Approximate values: calculated results with some random noise added.

In the case of monolayer WSe2 stacked on monolayer WSi2N4 (remark: this method failed a lab check: barrier for holes), the valence band offset (WSi2N4 relative to WSe2) from approximate r2SCAN+rVV10 with HSE06 band edges is about -0.75 eV.
Question: For monolayer TeO2 stacked on monolayer MgAl2Se4 (remark: this method failed a lab check: barrier for holes), what is the valence band offset (MgAl2Se4 relative to TeO2) in approximate r2SCAN+rVV10 with HSE06 band edges? Answer: about 1.43 eV.
With approximate r2SCAN+rVV10 with HSE06 band edges, the valence band offset (WS2 relative to MgAl2Se4) for monolayer MgAl2Se4 stacked on monolayer WS2 (remark: this method failed a lab check: barrier for holes) is -0.5 eV.
Entry for monolayer CaI2 stacked on monolayer MoTeSe (remark: this method failed a lab check: barrier for holes): approximate r2SCAN+rVV10 with HSE06 band edges valence band offset (MoTeSe relative to CaI2) = 1.11 eV.
Property: valence band offset (HfS2 relative to GeS); system: GeS on HfS2 (remark: this method failed a lab check: barrier for holes); approximate r2SCAN+rVV10 with HSE06 band edges value: -1.19 eV.
Modelling monolayer PtSTe stacked on monolayer HfSe2 (remark: this method failed a lab check: barrier for holes) with approximate r2SCAN+rVV10 with HSE06 band edges, one finds that the valence band offset (HfSe2 relative to PtSTe) is about -0.82 eV.
With exchange and correlation described by approximate r2SCAN+rVV10 with HSE06 band edges, the valence band offset (TiNBr relative to SnS2) for monolayer SnS2 stacked on monolayer TiNBr (remark: this method failed a lab check: barrier for holes) is 0.68 eV.
Turning to monolayer SnSe2 stacked on monolayer Mo0.5W0.5Te2 (remark: unreliable, as it has next to no gap; this method failed a lab check: barrier for holes), the approximate r2SCAN+rVV10 with HSE06 band edges valence band offset (Mo0.5W0.5Te2 relative to SnSe2) amounts to about 1.54 eV.
In this work, the valence band offset (Ca(OH)2 relative to PbO) for monolayer PbO stacked on monolayer Ca(OH)2 (remark: this method failed a lab check: barrier for holes) at the approximate r2SCAN+rVV10 with HSE06 band edges level is about -0.9 eV.
Applied to monolayer SnSe2 stacked on monolayer antimonene (remark: unreliable, as it has next to no gap; this method failed a lab check: barrier for holes), approximate r2SCAN+rVV10 with HSE06 band edges gives the valence band offset (antimonene relative to SnSe2) as about 1.1 eV.
The approximate r2SCAN+rVV10 with HSE06 band edges result for the valence band offset (HfS2 relative to PtTeS) of monolayer PtTeS stacked on monolayer HfS2 (remark: this method failed a lab check: barrier for holes) is about -0.04 eV.
For a system consisting of monolayer BiTeBr stacked on monolayer ZrS2 (remark: this method failed a lab check: barrier for holes), the approximate r2SCAN+rVV10 with HSE06 band edges valence band offset (ZrS2 relative to BiTeBr) is about -0.07 eV.
If you need the valence band offset (MoS2 relative to MgBr2) for MgBr2 on MoS2 (remark: this method failed a lab check: barrier for holes), approximate r2SCAN+rVV10 with HSE06 band edges gives 1.7 eV.
As for monolayer CH stacked on monolayer BiOCl (remark: this method failed a lab check: barrier for holes), the valence band offset (BiOCl relative to CH) with approximate r2SCAN+rVV10 with HSE06 band edges comes out at -2.75 eV.
